Machine-learning estimates, not calculations

1. PrHg (111) (Pm-3m)/TiAl3 (101) (I4/mmm) stack: ML-r²SCAN+rVV10 work of separation 2.48 J/m²
2. Cd (0001)–W2B (101) interface: ML-r²SCAN+rVV10 (remark: this method has passed no lab check, and failed one on pairs that react) work of separation 2.45 J/m²
3. NiMnSb (100) (F-43m)/LaOS (201) (Cmce) stack: ML-r²SCAN+rVV10 (remark: this method failed a lab check: work of separation) work of separation 1.86 J/m²
4. NbSe2 (0001) (P63/mmc)/V8N (100) (P42/mnm) stack: ML-r²SCAN+rVV10 work of separation 2.98 J/m²
5. Ti5Al2C3 (0001) (R-3m)/Ti3O (0001) (P-31c) stack: ML-r²SCAN+rVV10 work of separation 4.41 J/m²
6. CoSi (111) (P213)/Sb2TeSe2 (0001) (R3m) stack: ML-r²SCAN+rVV10 (remark: this method failed a lab check: work of separation) work of separation 1.37 J/m²
7. Na (110)–HfC (001) interface: ML-r²SCAN+rVV10 (remark: this method has passed no lab check, and failed one on pairs that react) work of separation 1.07 J/m²
8. YIr2 (111) (Fd-3m)/MgSe2 (100) (Pa-3) stack: ML-r²SCAN+rVV10 (remark: this method failed a lab check: work of separation) work of separation 3.18 J/m²
9. Pm-3m NdZn(100) on Pm-3n W(110): ML-r²SCAN+rVV10 work of separation 3.73 J/m²
10. Ca (111) (Fm-3m)/RbLaSe2 (0001) (R-3m) stack: ML-r²SCAN+rVV10 (remark: this method failed a lab check: work of separation) work of separation 0.14 J/m²
11. KSmS2 (10-14) (R-3m)/Ba2ZnN2 (001) (I4/mmm) stack: ML-r²SCAN+rVV10 work of separation 0.97 J/m²
12. ZrSiS (001) (P4/nmm)/FePt (001) (P4/mmm) stack: ML-r²SCAN+rVV10 work of separation 2.07 J/m²
13. TaP (101) (I41md)/RbDyO2 (0001) (R-3m) stack: ML-r²SCAN+rVV10 (remark: this method failed a lab check: work of separation) work of separation 0.59 J/m²
14. P4/nmm SrTiN2(001) on P63/mmc WS2(0001): ML-r²SCAN+rVV10 work of separation 0.7 J/m²
15. YNiSb (110) (F-43m)/SiGe (110) (F-43m) stack: ML-r²SCAN+rVV10 work of separation 2.1 J/m²
16. BaZrN2 (001) (P4/nmm)/Sc2O2S (0001) (P63/mmc) stack: ML-r²SCAN+rVV10 work of separation 0.68 J/m²
17. PtSn (10-10) (P63/mmc)/ZnSnP2 (101) (I-42d) stack: ML-r²SCAN+rVV10 (remark: this method failed a lab check: work of separation) work of separation 1.41 J/m²
18. CoSb3 (110) (Im-3)/SiC (110) (F-43m) stack: ML-r²SCAN+rVV10 work of separation 1.97 J/m²
19. TaN (10-10) (P-62m)/LaMg3 (110) (Fm-3m) stack: ML-r²SCAN+rVV10 work of separation 3.22 J/m²
20. P63/mmc Dy(10-10) on Pm-3m ZrIr3(100): ML-r²SCAN+rVV10 work of separation 4.68 J/m²
21. Sc (0001)–ZnO (11−20) interface: ML-r²SCAN+rVV10 (remark: this method failed a lab check: a work of adhesion's change between two substrates) work of separation 3.77 J/m²
22. InGaSb2 (112) (P-4m2) [zincblende (110)]/ZrO2 (100) (P42/nmc) stack: ML-r²SCAN+rVV10 work of separation 0.73 J/m²
23. Au (111)–NaF (110) interface: ML-r²SCAN+rVV10 (remark: this method failed a lab check: a work of adhesion's change between two substrates) work of separation 0.5 J/m²
24. Ba2ZnO3 (001) (C2/c)/ZnGa2O4 (100) (Fd-3m) stack: ML-r²SCAN+rVV10 work of separation 2.15 J/m²
25. Pnnm In4Se3(010) on F-43m GaAs(100): ML-r²SCAN+rVV10 work of separation 0.5 J/m²
26. MgCu2 (111) (Fd-3m)/ScGe2 (021) (Cmcm) stack: ML-r²SCAN+rVV10 work of separation 2.69 J/m²
27. SrMg2Sb2 (0001) (P-3m1)/NaYS2 (0001) (R-3m) stack: ML-r²SCAN+rVV10 work of separation 0.52 J/m²
28. FeRh (100) (Pm-3m)/MnPt (110) (P4/mmm) stack: ML-r²SCAN+rVV10 work of separation 3.78 J/m²
29. Fm-3m Pb(111) on Pm-3m Ni3Si(110): ML-r²SCAN+rVV10 work of separation 2.77 J/m²
30. TaIr3 (111) (Pm-3m)/HfIr3 (100) (Pm-3m) stack: ML-r²SCAN+rVV10 work of separation 5.63 J/m²
31. LaGaO3 (001) (Pnma)/MoO3 (100) (Pnma) stack: ML-r²SCAN+rVV10 work of separation 0.56 J/m²
32. P6/mmm YbSi2(11-21) on P4/nmm CaHCl(001): ML-r²SCAN+rVV10 (remark: this method failed a lab check: work of separation) work of separation 0.38 J/m²